Machine-learning estimates, not calculations

silicon-I, pair made of Mn in an interstitial position and C in an interstitial position (Mn_i–C_i) by estimated HSE06 → E_bind for Fermi level at the conduction band minimum (energy released on pairing) 2.23 eV
α-quartz silica (P3221), pair made of Li in an interstitial position and Sr replacing Si (Li_i–Sr_Si) by ML-HSE06 (remark: shallow levels aren't counted) → charge-state transition level (+/0) referenced to the VBM 1.55 eV